Estimates from a network trained on simulations for real and hypothetical materials (not simulated directly).

formula & functional & remark & result \\
\hline
β-AlGa$_{0.5}$In$_{0.5}$O$_{3}$/β-In$_{0.5}$Al$_{1.5}$O$_{3}$ (substrate: β-Al$_{0.5}$Ga$_{1.5}$O$_{3}$(010)) & an ML model of a dielectric-dependent hybrid + SOC & this method failed a lab check & valence band offset (β-AlIn$_{0.5}$Ga$_{0.5}$O$_{3}$ relative to β-Al$_{1.5}$In$_{0.5}$O$_{3}$) 0.2 eV \\
Pb$_{0.5}$Ca$_{0.5}$TiO$_{3}$/NaSb$_{0.75}$Ta$_{0.25}$O$_{3}$ (substrate: KTa$_{0.75}$Nb$_{0.25}$O$_{3}$(001)) & an ML model of a dielectric-dependent hybrid + SOC & this method failed a lab check & valence band offset (Ca$_{0.5}$Pb$_{0.5}$TiO$_{3}$ relative to NaTa$_{0.25}$Sb$_{0.75}$O$_{3}$) 1.7 eV \\
LaGaO$_{3}$/SrHfO$_{3}$ (substrate: K$_{0.5}$Ag$_{0.5}$NbO$_{3}$(001)) & an ML model of a dielectric-dependent hybrid + SOC & this method failed a lab check & valence band offset (LaGaO$_{3}$ relative to SrHfO$_{3}$) 0.5 eV \\
Y$_{0.5}$La$_{0.5}$ScO$_{3}$/YScO$_{3}$ (substrate: PbSnO$_{3}$(001)) & an ML model of a dielectric-dependent hybrid + SOC & this method failed a lab check & valence band offset (La$_{0.5}$Y$_{0.5}$ScO$_{3}$ relative to YScO$_{3}$) -0.1 eV \\
Sr0.5Ca0.5ZrO3/AgTa0.5Nb0.5O3 on SrGeO3(001) & an ML model of a dielectric-dependent hybrid + SOC & this method failed a lab check & valence band offset (Sr$_{0.5}$Ca$_{0.5}$ZrO$_{3}$ relative to AgTa$_{0.5}$Nb$_{0.5}$O$_{3}$) -1.1 eV \\
β-Ga$_{1.25}$Al$_{0.75}$O$_{3}$/β-Ga$_{1.5}$In$_{0.5}$O$_{3}$ (substrate: β-Al$_{0.75}$Ga$_{1.25}$O$_{3}$($\bar{2}$01)) & an ML model of a dielectric-dependent hybrid + SOC & this method failed a lab check & valence band offset (β-Al$_{0.75}$Ga$_{1.25}$O$_{3}$ relative to β-In$_{0.5}$Ga$_{1.5}$O$_{3}$) -0.5 eV \\
β-AlGaO$_{3}$/β-Al$_{0.75}$In$_{0.5}$Ga$_{0.75}$O$_{3}$ (substrate: β-Al$_{1.25}$Ga$_{0.75}$O$_{3}$(001)) & an ML model of a dielectric-dependent hybrid + SOC & this method failed a lab check & valence band offset (β-AlGaO$_{3}$ relative to β-Al$_{0.75}$In$_{0.5}$Ga$_{0.75}$O$_{3}$) -0.4 eV \\
SrTi$_{0.5}$Hf$_{0.5}$O$_{3}$/KSb$_{0.25}$Nb$_{0.75}$O$_{3}$ (substrate: Ba$_{0.5}$Pb$_{0.5}$ZrO$_{3}$(001)) & an ML model of a dielectric-dependent hybrid + SOC & this method failed a lab check & valence band offset (SrHf$_{0.5}$Ti$_{0.5}$O$_{3}$ relative to KNb$_{0.75}$Sb$_{0.25}$O$_{3}$) -0.1 eV \\